- melt-quenched amorphous Al0.48Bi0.4Ti0.12Ox: ML-r²SCAN+rVV10 (remark: a learned potential made the glass) ΔE_form -2.5 eV per atom
- melt-quenched amorphous germanium zirconium silicon oxide (Zr/(Ge+Zr+Si) = 0.31, Si/(Ge+Zr+Si) = 0.29): ML-r²SCAN+rVV10 (remark: a learned potential made the glass) ΔE_form -2.6 eV per atom
- melt-quenched amorphous Zr0.45Si0.34W0.21Ox: ML-r²SCAN+rVV10 (remark: a learned potential made the glass) ΔE_form -3.0 eV per atom
- melt-quenched amorphous Sn0.68Zn0.14Hf0.1In0.08Ox: ML-r²SCAN+rVV10 (remark: a learned potential made the glass) ΔE_form -1.9 eV per atom
- melt-quenched amorphous AlGeOx (Al:Ge = 79:21): ML-r²SCAN+rVV10 (remark: a learned potential made the glass) ΔE_form -2.9 eV per atom
- melt-quenched amorphous K0.58La0.32Ge0.1Ox: ML-r²SCAN+rVV10 (remark: a learned potential made the glass) ΔE_form -2.6 eV per atom
- melt-quenched amorphous Hf0.74Nb0.16Ga0.1Ox: ML-r²SCAN+rVV10 (remark: a learned potential made the glass) ΔE_form -3.4 eV per atom
- amorphous Zr29Sb33Se38: ML-r²SCAN+rVV10 (remark: a learned potential made the glass) ΔE_form -0.7 eV per atom
- melt-quenched amorphous Ba-La-O-N (cation ratio Ba:La = 92:8, N/(N+O) = 0.1): ML-r²SCAN+rVV10 (remark: a learned potential made the glass) ΔE_form -2.5 eV per atom
- melt-quenched amorphous La0.66Ti0.31Si0.03Ox: ML-r²SCAN+rVV10 (remark: a learned potential made the glass) ΔE_form -3.6 eV per atom
- melt-quenched amorphous Ge–Sb–Se (9 at.% Ge, 35 at.% Sb and 56 at.% Se): ML-r²SCAN+rVV10 (remark: a learned potential made the glass) ΔE_form -0.2 eV per atom
- melt-quenched amorphous Ge–Sb–Se (32 at.% Ge, 10 at.% Sb and 58 at.% Se): ML-r²SCAN+rVV10 (remark: a learned potential made the glass) ΔE_form -0.2 eV per atom